Rough figures, taken from calculations and perturbed at random

approximate r²SCAN run on polar orthorhombic hafnia, migration of the Sn_Hf–v_Hf pair, 4- charge state (remark: The r2SCAN search in the smaller supercell gave a path whose top lies 0.5 eV above this path's highest saddle in that same cell; The r2SCAN search in 96 sites also met a path whose top is at only about 2.2 eV) finished: migration barrier (along [0 0 1]) = 2.52 eV
approximate r²SCAN run on bixbyite scandia, Mn diffusing interstitially, 3+ charge state, unpaired electrons: 4 finished: migration barrier (in all three dimensions) = 0.83 eV
approximate r²SCAN run on zinc-blende ZnS, In diffusing interstitially, 3+ charge state (remark: In r2SCAN a form with the displaced host atom further from the guest, or the host further rearranged, lies up to 0.3 eV below the lowest compact form) finished: migration barrier (in all three dimensions) = 1.29 eV
approximate HSE run on rutile stannic oxide, migration of the C_O–v_O pair, neutral charge state, unpaired electrons: 2 (remark: At the lowest form or the saddle a carrier is only weakly bound, and spreads over much of the supercell) finished: migration barrier (along [0 0 1]) = 2.62 eV
approximate r²SCAN run on WSe2 in P63/mmc, Li migration by the interstitial mechanism, bulk 2H, charge +1 finished: migration barrier (within the (0 0 1) plane) = 0.78 eV
approximate r²SCAN run on bixbyite yttria, H diffusing interstitially, 1- charge state (remark: The lowest form's or the saddle's largest moves, in the smaller cell and then in HSE06, add up to over 0.8 Å, so HSE06's value is less sure) finished: migration barrier (in all three dimensions) = 1.75 eV
approximate r²SCAN run on aluminum arsenide, B diffusing interstitially, 1+ charge state finished: migration barrier (in all three dimensions) = 0.63 eV
approximate r²SCAN run on β-silicon nitride, Br diffusing interstitially, 1- charge state finished: migration barrier (along [0 0 1]) = 0.21 eV
approximate r²SCAN run on zinc(II) oxide, Sb diffusing interstitially, 3+ charge state (remark: In r2SCAN a form with the displaced host atom further from the guest, or the host further rearranged, lies up to 0.3 eV below the lowest compact form) finished: migration barrier (within the (0 0 1) plane) = 1.02 eV
approximate HSE run on corundum aluminum oxide, migration of the In_Al–v_Al pair, 3- charge state finished: migration barrier (in all three dimensions) = 2.77 eV
approximate r²SCAN run on rhombohedral LAO, migration of the Cl_O–v_O pair, 1+ charge state (remark: The final single points moved r2SCAN's barrier by +0.20 eV, so it depends on the k-points, or on which electronic state a run finds) finished: migration barrier (at least along [1 1 0]) = 3.04 eV
approximate r²SCAN run on indium(III) phosphide, vanadium diffusing interstitially, 2+ charge state, unpaired electrons: 3 finished: migration barrier (in all three dimensions) = 0.82 eV
approximate r²SCAN run on 3C-silicon carbide, Cr diffusing interstitially, 1+ charge state, unpaired electrons: 5 finished: migration barrier (in all three dimensions) = 2.9 eV